Approximate values from a learned model for possibly hypothetical materials (not simulated directly)

Task: estimate the ML-r²SCAN+rVV10 result for 1T'-MoTe2(001) on a CaZnF4(112) substrate (remark: this method failed a lab check).
Answer: work of separation 0.29 J/m²

Q: What does ML-r²SCAN+rVV10 give for LaMg(100) on a RbHoO2(10-14) substrate, coincidence cell 2 (remark: this method failed a lab check)?
A: The work of separation is 0.88 J/m².

Task: estimate the ML-r²SCAN+rVV10 result for cubic cadmium selenide (110) on an iron disulfide (100) substrate (remark: this method failed a lab check).
Answer: work of separation 0.65 J/m²

Task: estimate the ML-r²SCAN+rVV10 result for P63/mmc Cd(0001) on P63/mmc Mg(0001) (remark: this method failed a lab check).
Answer: work of separation 1.06 J/m²

Task: estimate the ML-r²SCAN+rVV10 result for iridium(111) on a Cu2CdSiS4(010) substrate (remark: this method failed a lab check).
Answer: work of separation 1.50 J/m²

Q: What does ML-r²SCAN+rVV10 give for Ir2Si(010) on a tungsten diselenide (0001) substrate (remark: this method failed a lab check)?
A: The work of separation is 0.74 J/m².

Q: What does ML-r²SCAN+rVV10 give for P21/c Mg3P2O8(011) on P-31m SrSb2O6(10-12) (remark: this method failed a lab check)?
A: The work of separation is 0.99 J/m².

Q: What does ML-r²SCAN+rVV10 give for antimony trisulfide (100) on a Cr5B3(101) substrate (remark: this method failed a lab check)?
A: The work of separation is 2.78 J/m².

Task: estimate the ML-r²SCAN+rVV10 result for sodium fluoride (100) on a trigonal silica(01-11) substrate (remark: this method failed a lab check).
Answer: work of separation 0.94 J/m²

Task: estimate the ML-r²SCAN+rVV10 result for P42/mnm SnO2(101) on R-3c Ba3W2O9(11-23) (remark: this method failed a lab check).
Answer: work of separation 1.11 J/m²

Q: What does ML-r²SCAN+rVV10 give for Pca21 ZrO2(110) on I41md NbP(001), fit 2 (remark: this method failed a lab check)?
A: The work of separation is 2.63 J/m².

Task: estimate the ML-r²SCAN+rVV10 result for BaMoO3(111) on a tungsten disulfide (0001) substrate (remark: this method failed a lab check).
Answer: work of separation 1.21 J/m²